Compound & Theory & Minimum distance across the interface d$_{min}$ [angstrom] \\
\hline
R-3m Bi(01-12) on Fm-3m K2Te(110) & ML-r2SCAN+rVV10 & 3.23 \\
rock-salt LiI(110)/α-Ga(001) interface & ML-r2SCAN+rVV10 & 2.73 \\
hexagonal Co(0001)/trigonal SrMg$_2$As$_2$(10-11) interface & ML-r2SCAN+rVV10 & 2.48 \\
cubic TiPtGe(100)/tetragonal HfO$_2$(001) interface & ML-r2SCAN+rVV10 & 1.94 \\
monoclinic Nb$_2$Se(001)/rhombohedral RbLuSe$_2$(10-14) interface & ML-r2SCAN+rVV10 & 2.75 \\
Fm-3m Ag(100) on I-4 ZnAl2Se4(100) & ML-r2SCAN+rVV10 & 2.57 \\
cubic HfN(100)/trigonal BaMg$_2$As$_2$(0001) interface & ML-r2SCAN+rVV10 & 2.21 \\
orthorhombic BaCO$_3$(001)/fcc Cu(100) interface, coincidence cell 2 & ML-r2SCAN+rVV10 & 2.17 \\
I41/amd Sn(100) on C2/m Sc2Si2O7(110) & ML-r2SCAN+rVV10 & 2.45 \\
cubic Ir(111)/fluorite-type NiSi$_2$(111) interface & ML-r2SCAN+rVV10 & 2.29 \\
orthorhombic SiSe$_2$(110)/hexagonal WC(11-20) interface & ML-r2SCAN+rVV10 & 2.51 \\
cubic MgSe$_2$(100)/tetragonal SnF$_4$(001) interface & ML-r2SCAN+rVV10 & 2.05 \\
tetragonal Sn(110)/α-Nd$_2$S$_3$(101) interface & ML-r2SCAN+rVV10 & 2.65 \\
cubic SnTe(110)/tetragonal GeO$_2$(100) interface & ML-r2SCAN+rVV10 & 2.56 \\
tetragonal CoPt(100)/BeSb(100) [Pbca] interface & ML-r2SCAN+rVV10 & 2.31 \\
P-43m Cu3NbS4(100) on Pmc21 AlGaN2(100) [wurtzite (11-20)] & ML-r2SCAN+rVV10 & 1.93 \\
Pm-3m SmRh(110) on P-421m BaTe3(001) & ML-r2SCAN+rVV10 & 2.62 \\
ZrSi2-type HfGe$_2$(001)/monoclinic Lu$_2$WO$_6$(100) interface & ML-r2SCAN+rVV10 & 1.91 \\
hexagonal Nb$_5$N$_6$(0001)/tetragonal ZnF$_2$(100) interface & ML-r2SCAN+rVV10 & 2.02 \\
Pnnm RuP2(101) on F-43m BN(110) & ML-r2SCAN+rVV10 & 1.96 \\
hexagonal Hf$_3$Al$_3$C$_5$(0001)/rhombohedral Ni$_3$S$_2$(10-11) interface & ML-r2SCAN+rVV10 & 2.19 \\
tetragonal ZrSiSe(001)/cubic GaAs(110) interface & ML-r2SCAN+rVV10 & 3.42 \\
rhombohedral B$_6$As(10-11)/tetragonal CuInSe$_2$(110) interface & ML-r2SCAN+rVV10 & 2.06 \\
B2 HoMg(110)/rhombohedral Sb$_2$Te$_3$(0001) interface & ML-r2SCAN+rVV10 & 2.75 \\
tetragonal TaAs(001)/trigonal SrZn$_2$P$_2$(0001) interface & ML-r2SCAN+rVV10 & 2.54 \\
Im-3m W(110) on R-3m RbLaO2(10-14) & ML-r2SCAN+rVV10 & 1.95 \\
wurtz-stannite Cu$_2$CdSiSe$_4$(010)/cubic SrO(100) interface & ML-r2SCAN+rVV10 & 2.00 \\
pyrite-type PdSb$_2$(100)/X$_1$-La$_2$SiO$_5$(100) interface & ML-r2SCAN+rVV10 & 2.13 \\
monoclinic MoO$_2$(10-1)/tetragonal CaMoO$_4$(001) interface & ML-r2SCAN+rVV10 & 2.05 \\
orthorhombic K$_2$S$_3$(110)/zinc-blende AlSb(110) interface & ML-r2SCAN+rVV10 & 2.33 \\
B2 ErMg(110)/rhombohedral Tl$_2$O(0001) interface, coincidence cell 2 & ML-r2SCAN+rVV10 & 2.93 \\
trigonal Te(10-10)/SiO$_2$(100) [I-42d] interface & ML-r2SCAN+rVV10 & 2.10 \\